Every entry in this file is a machine-learned estimate of what the listed functional would return, not a calculated or measured result. Some random noise has been added.

System: a single Ga atom replacing Si at the junction of ScSi (CrB type) and SiGe(001) (remark: an idealized interface); functional: ML-r2SCAN; bulk-to-interface transfer energy (dopant energy at the best interface site minus that in the semiconductor): -0.46 eV.
Density functional theory with ML-r2SCAN puts the energy of segregation (dopant at the optimal interface site minus dopant in the semiconductor) for an interface between BaSi and Ge(111) containing Mg substituting for Ge (remark: an idealized interface) at -1.3 eV.
According to ML-r2SCAN, the interfacial segregation energy for NbRh3 (relaxed from COD 1539040) on Si(001) with Mg at a site normally held by Si at the interface (remark: an idealized interface) equals -3.1 eV.
Next is the Pt/Si(001) heterointerface hosting interstitial Fe (remark: an idealized interface), where ML-r2SCAN puts the energy of segregation (dopant at the optimal interface site minus dopant in the semiconductor) at -1.6 eV.
Question: For interstitial Zr where Ta3Sn meets Si(111) (remark: an idealized interface), what is the segregation energy (minimum dopant energy over interface sites minus its energy within the semiconductor) in ML-r2SCAN? Answer: -2.4 eV.
The ML-r2SCAN prediction for the interface segregation energy of a single Cu interstitial at the interface of Si(111) with an overlayer of Cd (hcp) (remark: an idealized interface) is about -1.2 eV.
If you need the bulk-to-interface transfer energy (dopant energy at the best interface site minus that in the semiconductor) for a single Fe interstitial at the Si(111) face beneath a layer of YB2 (remark: an idealized interface), ML-r2SCAN gives -2.1 eV.
We report the ML-r2SCAN dopant segregation energy (best interface site relative to the semiconductor interior, negative if the interface is preferred) for the S interstitial at the TaGe2 (CrSi2 type)/Ge(110) interface (remark: an idealized interface) as -1.79 eV.
ML-r2SCAN | an interface between Ti2Cu3 and Si(001) containing one N atom in place of a host Si atom (remark: an idealized interface) | bulk-to-interface transfer energy (dopant energy at the best interface site minus that in the semiconductor) | about -4.2 eV
Question: For a single Na interstitial at the interface between TaMoN (relaxed from COD 1525430) and Ge(001) (remark: an idealized interface), what is the interface segregation energy (lowest-energy interface site minus semiconductor bulk site) in ML-r2SCAN? Answer: -2.2 eV.
Applied to one S atom in place of a host Si atom at the boundary between SiGe(001) and a film of NiGe (remark: an idealized interface), ML-r2SCAN gives the dopant segregation energy (positive if the dopant prefers the semiconductor interior to every interface site) as about -2.1 eV.
For reference, the ML-r2SCAN energy of segregation (dopant at the optimal interface site minus dopant in the semiconductor) for Bi on the Si sublattice placed at the ErAs-on-Si(001) interface (remark: an idealized interface) is -2.32 eV.
The entry for an interface between PtGe and Si(111) containing substitutional In (remark: an idealized interface) records the ML-r2SCAN segregation energy (energy change on moving the dopant from inside the semiconductor to its most stable interface site) as -1.36 eV.
Within ML-r2SCAN, the segregation energy per atom (most stable interface position minus a position inside the semiconductor) for interstitial Co at the Ge(001) face beneath a layer of Zr2Si (remark: an idealized interface) comes to -3.2 eV.
The value we adopt for the ML-r2SCAN interface segregation energy (referenced to the dopant inside the semiconductor, negative if the best interface site attracts it) of substitutional Al on the Ge site at the buried interface of TiSi (FeB type)-covered Ge(110) (remark: an idealized interface) is -0.9 eV.
Question: For the TiAl/Si(111) interface with an interstitial Zn atom (remark: an idealized interface), what is the segregation energy per dopant atom in ML-r2SCAN? Answer: -1.9 eV.
The dopant segregation energy (best interface site relative to the semiconductor interior, negative if the interface is preferred) that ML-r2SCAN assigns to amorphous Ho2Si2O7 on Si(001) with In substituting for Si at the interface (remark: an idealized interface; a learned potential made the glass) is about 0.1 eV.
